These calculated values have been blurred a little, so none is exact

We ran approximate HSE06 on Y on the Hf site beside Ta in place of one Hf atom in polar orthorhombic HfO2 and found that its binding energy of the +1 complex is -0.45 eV.
We ran approximate HSE06 on Hf replacing an In atom beside F at an O site in crystalline InGaZnO4, with Ga and Zn ordered in rows and found that its binding energy with pair and constituents neutral is -0.47 eV.